These calculated values have been blurred a little, so none is exact.

Using approximate PBE0, we find that the transition level above valence band (-1/-2) for Cl_O–C_O in baddeleyite (ZrO2) (remark: a level of C_O–Cl_O may be missing) is 4.92 eV.
Here the migration barrier (along [0 1 0]) for Zr_i diffusion in θ-Al2O3 (q = +4) (remark: r2SCAN's barrier changed by +0.51 eV from the smaller supercell to the larger, so it may not be converged in the cell's size; In r2SCAN a form with the displaced host atom further from the guest, or the host further rearranged, lies up to 0.3 eV below the lowest compact form) is given by approximate DFT-HSE06 as 1.6 eV.
The binding energy (positive if they attract) (between neutral defects) that approximate DFT-HSE06 assigns to Ni_i–Al_Si in diamond cubic Si is about 0.9 eV.
The value we adopt for the approximate DFT-HSE06 binding energy (positive if they attract) (Zn_Si(-1) + O_i(0) → Zn_Si–O_i(-1)) of Zn on Si's site next to interstitial O in diamond cubic Si (Fd-3m) is about 0.3 eV.
For As in place of N at the interface of Al0.25Ga0.75N on GaN(0001) (2.85×10¹⁴ per cm²), we find the approximate DFT-HSE06 segregation energy (from the interior of Al0.25Ga0.75N) to be -0.29 eV.
Entry for AlBa in contact with amorphous ZrO2 (remark: a learned potential made the glass): approximate DFT-r2SCAN unrelaxed work of separation = about 2.52 J/m².
With exchange and correlation described by approximate DFT-HSE06, the segregation energy (from the interior of Al0.25Ga0.75As) for the Al0.25Ga0.75As/GaAs(001) heterojunction with an interfacial H interstitial (1.56×10¹⁴ per cm²) is 0.0 eV.
Within approximate DFT-r2SCAN, the segregation energy (from the interior of Si) for boron substituted for germanium or silicon at the interface of Si0.5Ge0.5 grown on Si(111) (0.65×10¹⁴ per cm²) (remark: the alloy is an ordered stand-in) comes to -0.20 eV.
Density functional theory with approximate DFT-HSE06 puts the segregation energy (from the interior of Si) for a substitutional Sn impurity (Ge or Si site) at the Ge-on-Si(110) interface (1.59×10¹⁴ per cm²) at about -0.01 eV.
The value we adopt for the approximate DFT-HSE06 metastable transition level below conduction band (0/-1) of Ca_Y–Ca_Y in cubic Y2O3 (#206) is 4.23 eV.
